# Learned estimates of DFT results for possibly hypothetical materials (not first-principles results)

Calculations on the Y(Rb) defect in rhombohedral NpY₃Rb₃S₈ (#166) with ML-r²SCAN with HSE06 band edges (remark: further charges may be stable) yield a (0/+) CTL above the VBM of 2.53 eV.

Calculations on the Si(Ga) defect in cubic ordered In₀.₂₅Ga₀.₇₅P (#215) with ML-r²SCAN with HSE06 band edges (remark: further charges may be stable) yield a (0/+) CTL above the VBM of 2.06 eV.